Predictions of a model fitted to DFT for materials that may not exist (not simulated directly)

With ML-hybrid DFT (HSE06), we obtain for an Al_Ca center in monocalcium aluminate (CaAl₂O₄) in Fd3̄m, No. 227 (remark: further charges may be stable) an E(+/0) - E_VBM of 5.85 eV.

Calculations on amorphous Sn68Si21Hf7Mg4 oxide with ML-r²SCAN+rVV10 (remark: a learned potential made the glass) yield a Young's modulus of elasticity of 111 GPa.

Calculations on U₃V₁₀Os₂Pb₅O₄₅ in P2/c, No. 13 with ML-DFT (r2SCAN) yield a hole effective mass of 11.8 m0.

With ML-r²SCAN with HSE06 band edges, we obtain for a Sn_As center in LiBeAs in P4/nmm, No. 129 (in the growth that favours it most) (remark: further charges may be stable) an E_form (EF at midgap) of 1.11 eV.

With ML-hybrid DFT (HSE06), we obtain for MgCd₂ZnTe₄ in Imma, No. 74 an optical permittivity ε_opt of 8.1.

Calculations on CdAlGeAs₃ in Pc, No. 7 with ML-r²SCAN+rVV10 yield a conduction-band effective mass of 0.097 m0.

Calculations on the InGaAs (37.5% In)/AlSb interface on InAs(001) with ML-HSE06+SOC (remark: this method failed a lab check) yield a VBO (In₀.₃₇₅Ga₀.₆₂₅As relative to AlSb) of 0.00 eV.

Calculations on TaP₂WO₁₀ in C2/m, No. 12 with ML-hybrid DFT (HSE06) yield a predicted electronic band gap of 1.40 eV.

With ML-DFT (r2SCAN), we obtain for ScAl₃AgMo₆ in Pm3̄m, No. 221 a ħω_p of 4.01 eV.

With ML-DFT (r2SCAN), we obtain for Ga₆Fe₆Co₈Ir₃ in C2/m, No. 12 a ħω_p of 4.40 eV.

Calculations on SbGa₄N₄ in P3̄, No. 147 with ML-vdW-DF3-opt2 yield a predicted electronic band gap of 0.00 eV.

Calculations on vacancy-mediated tantalum self-diffusion in Ho₃OsTa₇ in C2/m, No. 12 (path: the easiest) with ML-r²SCAN on a learned potential's paths yield a migration energy barrier of 1.51 eV.

Calculations on amorphous Sr₀.₆₃Si₀.₃₇O₁.₃₇ with ML-DFT (r2SCAN) (remark: a learned potential made the glass) yield a predicted Eg including tail states of 3.91 eV.

Calculations on AuSn₄(123) in I4₁/a, No. 88 with ML-DFT (r2SCAN) yield a work function of 4.24 eV.

Calculations on the GaAsSb (87.5% Sb)/Al₀.₅Ga₀.₅As₀.₁₈₇₅P₀.₈₁₂₅ interface on GaAs(110) with ML-HSE06+SOC (remark: this method failed a lab check) yield a VBO (GaAs₀.₁₂₅Sb₀.₈₇₅ relative to Al₀.₅Ga₀.₅As₀.₁₈₇₅P₀.₈₁₂₅) of 1.61 eV.

With ML-r²SCAN with HSE06's shift, we obtain for amorphous P₉Se₉₁ (remark: a learned potential made the glass; this method failed a lab check) a predicted Tauc gap of 1.48 eV.

With ML-HSE06+SOC, we obtain for the GaN/In₀.₀₆₂₅Al₀.₃₁₂₅Ga₀.₆₂₅N interface on In₀.₁₈₇₅Ga₀.₈₁₂₅N(0001) (remark: this method failed a lab check) a CBO (In₀.₀₆₂₅Al₀.₃₁₂₅Ga₀.₆₂₅N relative to GaN) of 0.19 eV.

Calculations on a RbTmS₂(101̄1)/YAlO₃(110) junction with ML-r²SCAN+rVV10 with HSE06 band edges (remark: 4f levels left out) yield a VBO (RbTmS₂ relative to YAlO₃) of 2.14 eV.

With ML-hybrid DFT (HSE06), we obtain for Rb₂Hg₂Si₂O₇ in P3̄1m, No. 162 a predicted electronic band gap of 3.07 eV.

Calculations on RbPuMgSbS5 in P31m with ML-r²SCAN+rVV10 yield a hole effective mass of 2.07 m0.

With ML-hybrid DFT (HSE06), we obtain for the (10-11) surface of Mn2ZrO6 in P-31m (from the bulk band edges) a valence band maximum below the vacuum level of 8.31 eV.

Calculations on Ta₂Zn₃Cu₁₅ in C222₁, No. 20 with ML-r²SCAN+rVV10 yield a B0 of 171 GPa.

Calculations on Ag₂HgSiSe₂O₂(100) in C2, No. 5 (from the bulk band edges) with ML-hybrid DFT (HSE06) yield a valence band maximum below the vacuum level of 5.64 eV.

With ML-DFT (r2SCAN), we obtain for the interchange of one Te atom and one Cr atom in Cs₂Cr₃O₉(TeO₃) in P31c, No. 159 (charge: 0) a swap energy ΔE_swap for two nearby atoms of 2.05 eV.

With ML-r²SCAN+U, we obtain for NiSr₄O₅(001) in I4/m, No. 87 a valence band maximum below the vacuum level of 3.68 eV.

With ML-DFT (r2SCAN), we obtain for a V_O× center in CsPaPuO₆ in Imma, No. 74 (O-rich) a defect formation energy of 2.68 eV.

Calculations on Sc₄HfSe₈ in P2/m, No. 10 with ML-DFT (r2SCAN) yield a high-frequency dielectric constant ε∞ (r2SCAN) of 8.7.

With ML-r²SCAN+rVV10, we obtain for Rb₂PtS₂(011)/SnO₂(110) (remark: this method failed a lab check) a separation work of 0.73 J m-2.

Calculations on the (10-14) surface of Pb3Bi4O9 in R3 with ML-DFT (r2SCAN) yield a surface formation energy of 0.27 J m-2.

Calculations on Hg2SiF6 in P-1 with ML-r²SCAN+rVV10 yield a formation energy per atom of -2.52 eV atom⁻¹.

With ML-DFT (r2SCAN), we obtain for Sr₅N₂O₂(010) in Ima2, No. 46 a valence band maximum below the vacuum level of 2.08 eV.

Calculations on Sc₂BeC₂ in I4/mmm, No. 139 with ML-r²SCAN+rVV10 yield a predicted electronic band gap of 0.00 eV.